ML-r2SCAN+rVV10 with HSE06 band edges gives the interface between TiN(001) and Pb-terminated PbTiO3(100) a Schottky barrier height for electrons of 0.48 eV.
ML-r2SCAN+rVV10 with HSE06 band edges gives the interface between Cr(110) and CaF2(110) a Schottky barrier height for electrons of 3.27 eV.
ML-r2SCAN+rVV10 with HSE06 band edges gives the interface between Os(0001) and Li2SiO3(100) a Schottky barrier height for electrons of 3.75 eV.
ML-r2SCAN+rVV10 with HSE06 band edges gives Cd(0001) on LaOCl(001) (matlockite structure) a Schottky barrier height for electrons of 1.41 eV.
ML-r2SCAN+rVV10 with HSE06 band edges predicts that the interface between Sb(0001) and YAlO3(100) has a Schottky barrier height for electrons of 3.80 eV.
ML-r2SCAN+rVV10 with HSE06 band edges gives the interface between Au(001) and quartz-structured GeO2(0001) a Schottky barrier height for electrons of 0.61 eV.
ML-r2SCAN+rVV10 with HSE06 band edges gives the interface between Al(001) and LiF(001) a Schottky barrier height for electrons of 5.41 eV.
ML-r2SCAN+rVV10 with HSE06 band edges gives the interface between Bi(0001) and polar orthorhombic hafnia-structured ZrO2(110) a Schottky barrier height for electrons of 2.56 eV.